ML estimates for known or invented materials (not first-principles results).

| Formula | Space group | System | Theory | E_surf [J/m^2] |
|---|---|---|---|---|
| triclinic Ag₆Nb₂O₇ | P1̄, no. 2 | (001) slab | ML-DFT-r2SCAN | 0.60 |
| tetragonal La₂YMg₃ | P4/mmm, no. 123 | (110) slab | ML-DFT-r2SCAN | 0.88 |
| triclinic KDyCdS₃ | P1, no. 1 | (120) slab | ML-r2SCAN+rVV10 | 0.58 |
| BaAl2Zn4Si2Pd | P-1 | (010) surface | ML-DFT-r2SCAN | 0.86 |